Values estimated by a neural network for real and hypothetical materials (not calculations)

crystal	symmetry	case	functional	remark	result
Al<sub>4</sub>CO<sub>4</sub>	#36	substitutional nitrogen on the carbon site	ML-DD-RSH-CAM	further charges may be stable	charge-state transition level (0/1+) referenced to the VBM 5.90 eV
BaPd<sub>2</sub>Al<sub>3</sub>	#63	-	ML-r²SCAN	-	plasma energy ħω_p 3.26 eV
solid solution of palladium in cobalt at a temperature of 700 K	-	-	ML-r²SCAN	-	ΔG<sub>seg</sub> (bulk → GB) -0.31 eV
CuMo/ZrO<sub>2</sub> interface	-	-	ML-r²SCAN	a learned potential made the glass	unrelaxed interfacial separation energy per unit area 1.76 J/m²
CaGe<sub>4</sub>O<sub>9</sub>	#146	-	ML-r²SCAN	-	average electron effective mass 0.40 m₀
Li2NbC2	R-3m	(01-15) surface	ML-r²SCAN	-	r2SCAN E<sub>ad</sub>(H<sub>2</sub>O) -0.83 eV
Sb(0001)/Hf-ended orthorhombic perovskite-type SrHfO<sub>3</sub>(101) interface	-	-	ML-r2SCAN+rVV10	this method failed a lab check	ideal work of separation (W<sub>sep</sub>) 0.44 J/m²
IrS<sub>2</sub>	#164	(0001) surface	ML-r²SCAN	-	workfunction 6.12 eV
Cs3NiO2S2	P21/c	-	ML-r²SCAN	-	hole mass 14.3 m₀
Ti2Ga3 on 3C-SiC(001)	-	-	ML-r²SCAN	-	specific interfacial energy 2.02 J/m²
Sr<sub>2</sub>Cu<sub>2</sub>ZnO<sub>2</sub>S<sub>2</sub>	#139	-	ML-r²SCAN	-	static ε<sub>r</sub> 18.8
Cs<sub>4</sub>Sr<sub>3</sub>Pu<sub>4</sub>MgCl<sub>24</sub>	#2	-	ML-r2SCAN+U+rVV10	-	average electron effective mass 38 m₀
Hf<sub>3</sub>Be/HfO<sub>2</sub> interface	-	-	ML-r²SCAN	a learned potential made the glass	unrelaxed interfacial separation energy per unit area 3.87 J/m²
Ba<sub>2</sub>Sr<sub>2</sub>MgTi<sub>5</sub>O<sub>15</sub>	#38	(100) surface	ML-r²SCAN	-	surface formation energy 1.15 J/m²
AlCo<sub>6</sub>B<sub>2</sub>Rh	#221	-	ML-r²SCAN	-	rigidity modulus 99 GPa
melt-quenched amorphous Si<sub>26.8</sub>Al<sub>9.4</sub>O<sub>56.2</sub>N<sub>7.7</sub>	-	-	ML-r²SCAN	a learned potential made the glass	ε(0) 5.13